Estimates for ideal, clean interfaces

With estimated r²SCAN+rVV10, we obtain for CaAl$_4$O$_7$(100) [C2/c] on a GdVO$_4$(110) [I4$_1$/amd] substrate a work of separation W$_{sep}$ of 1.32 J/m².